Machine-learning estimates, not calculations

[ML-predicted r2SCAN+rVV10] orthorhombic HfGeTe₄(010)/monoclinic LuNbO₄(010): work of separation = 0.2 J/m^2
[ML-predicted r2SCAN+rVV10] I4/mmm Hf3Te2(001) on P6222 TaGe2(10-11): work of separation = 0.8 J/m^2
[ML-predicted r2SCAN+rVV10] film of CuPd(110) on Si-terminated FeSi-structured CoSi(111) (remark: this method has passed no lab check, and failed one on pairs that react): work of separation = 3.5 J/m^2
[ML-predicted r2SCAN+rVV10] hexagonal TaS₂(0001)/trigonal Ge₂Sb₂Te₅(0001) (remark: this method failed a lab check: work of separation): work of separation = 0.3 J/m^2
[ML-predicted r2SCAN+rVV10] cubic YPd₃(100)/hexagonal CaP(101̄0) (remark: this method failed a lab check: work of separation): work of separation = 2.5 J/m^2
[ML-predicted r2SCAN+rVV10] orthorhombic PdP₂O₆(010)/rhombohedral LiRhO₂(101̄4): work of separation = 1 J/m^2
[ML-predicted r2SCAN+rVV10] hexagonal Nd(0001)/hexagonal ZnO(0001)A (remark: this method failed a lab check: work of separation): work of separation = 3.6 J/m^2
[ML-predicted r2SCAN+rVV10] tetragonal LaOF(101)/trigonal La₂O₂Se(0001): work of separation = 1.8 J/m^2
[ML-predicted r2SCAN+rVV10] film of La(001) on Ti-terminated tetragonal perovskite-structured PbTiO₃(100) (remark: this method failed a lab check: a work of adhesion's change between two substrates): work of separation = 2.7 J/m^2
[ML-predicted r2SCAN+rVV10] tetragonal LaOF(101)/zircon-type YVO₄(100): work of separation = 1 J/m^2
[ML-predicted r2SCAN+rVV10] Fm-3m Au(110) on R-3m LiRhO2(10-14) (remark: this method failed a lab check: work of separation): work of separation = 1.4 J/m^2
[ML-predicted r2SCAN+rVV10] P4/mbm Nb3B2(100) on P63/mmc Os(0001): work of separation = 5.6 J/m^2
[ML-predicted r2SCAN+rVV10] orthorhombic Mo₂C(010)/orthorhombic YGe(010): work of separation = 3.1 J/m^2
[ML-predicted r2SCAN+rVV10] hexagonal CrSb(0001)/rhombohedral MgTiO₃(011̄2) (remark: this method failed a lab check: work of separation): work of separation = 1.7 J/m^2
[ML-predicted r2SCAN+rVV10] body-centered cubic Ta(111)/cubic YH₂(111): work of separation = 2.2 J/m^2
[ML-predicted r2SCAN+rVV10] cubic KBr(100)/orthorhombic TlF(100): work of separation = 0.2 J/m^2